| Compound | Symmetry | Functional | Remark | Lower limit of lattice thermal conductivity [W/(m·K)] |
|---|---|---|---|---|
| La-Ga-Sn-Au compound La4Ga21Sn2Au11 | P6mm | ML-DFT (r2SCAN) | probably metallic, and in good metals electrons carry most of the heat | 0.541 |
| Ti-Cu-Al compound Ti2CuAl3 | Pmm2 | ML-DFT (r2SCAN) | probably metallic, and in good metals electrons carry most of the heat | 1.52 |
| Y6O5Hf | C2/m | ML-DFT (r2SCAN) | probably metallic, and in good metals electrons carry most of the heat | 1.07 |
| Cu4InZr2MgCa2 | P4/mbm | ML-DFT (r2SCAN) | probably metallic, and in good metals electrons carry most of the heat | 0.723 |
| HfAuV | P63mc | ML-DFT (r2SCAN) | probably metallic, and in good metals electrons carry most of the heat | 0.691 |
| Ba9Ca3IrPt2 | C2/c | ML-r²SCAN+rVV10 | probably metallic, and in good metals electrons carry most of the heat | 0.221 |
| Hf-Mg-Al-Fe compound Hf13Mg6Al3Fe10 | Immm | ML-DFT (r2SCAN) | probably metallic, and in good metals electrons carry most of the heat | 0.770 |
| Dy-Rh-Cd compound Dy4RhCd | F-43m | ML-DFT (r2SCAN) | probably metallic, and in good metals electrons carry most of the heat | 0.445 |